ZnInSbTe (Pca2₁) was studied in ML-DFT (r2SCAN), where its enthalpy of formation equals -0.37 eV/atom.
amorphous 41.6Ta₂O₅-54HfO₂-4.4Nb₂O₅ (mol%) was studied in ML-DFT (r2SCAN) (remark: a learned potential made the glass), where its static dielectric constant ε_0 equals 18.4.